Surrogate-model predictions for possibly hypothetical materials

Q: What does ML-r²SCAN give for TaVCo₁₅Rh₅(001) surface (I4/mmm, #139)?
A: The E_vac − E_F is 4.57 eV.

Q: What does ML-r2SCAN+rVV10 give for Nb₃SbTe₈ (P6̄m2, #187)?
A: The shear modulus μ is 19.6 GPa.

Q: What does ML-r²SCAN give for Ba₂GeO₃(0001) surface (P3̄, #147)?
A: The VBM depth below vacuum is 3.19 eV.

Q: What does ML-HSE06 give for C8H20AlN3 (P-1)?
A: The estimated bandgap is 5.25 eV.

Q: What does ML-r2SCAN+U give for Rb4CoTiO6 (Amm2)?
A: The shear modulus μ is 17.4 GPa.

Q: What does ML-PBEsol give for Au₃PdGa₄ (I4/mmm, #139)?
A: The ρ(300 K) is 15.2 μΩ-cm.

Task: estimate the ML-r2SCAN+U result for CaY₂VO₆ (P1, #1).
Answer: average electron effective mass 13.1 m_0

Q: What does ML-r²SCAN give for Bi₂O(SO₄)₂ (P4₁2₁2, #92) (remark: without LO-TO splitting)?
A: The highest optical phonon frequency at Γ is 1198 cm^-1.

Task: estimate the ML-r2SCAN+U and HSE06 result for AgCoF₅ (C2/c, #15).
Answer: optical dielectric constant 3.07

Q: What does ML-HSE06 give for vanadium substituting for Si in zinc metasilicate (ZnSiO₃) (C2/c, #15) (remark: further charges may be stable)?
A: The charge-state transition level (+1/0) referenced to the VBM is 2.47 eV.

Task: estimate the ML-r²SCAN result for Au₄TiS₄(001) surface (I4̄2m, #121).
Answer: VBM depth below vacuum 5.75 eV

Q: What does ML-r2SCAN with hybrid band edges give for amorphous Sc₀.₇Si₀.₃O₁.₆₅/1L molybdenum disulfide (remark: a learned potential made the glass; this method failed a lab check)?
A: The barrier height for electrons going from MoS₂ to Sc₀.₇Si₀.₃O₁.₆₅ is 2.71 eV.

Q: What does ML-r2SCAN+rVV10 with HSE06 band edges give for monolayer ZrSe2 on Ir(111) (remark: this method failed a lab check)?
A: The n-SBH is 0.47 eV.

Task: estimate the ML-r2SCAN+rVV10 result for Ba₃Ge₄(011̄1) surface (P3̄m1, #164).
Answer: surface formation energy 0.62 J/m^2

Q: What does ML-r²SCAN give for Y₁₆Hf₁₅AsO₅₆ (R3̄m, #166)?
A: The enthalpy of formation is -3.72 eV atom⁻¹.

Task: estimate the ML-r2SCAN+rVV10 result for the CuAu (101)/PdCoO₂ (011̄2) (delafossite type) interface (remark: this method failed a lab check).
Answer: interfacial cleavage energy 1.74 J/m^2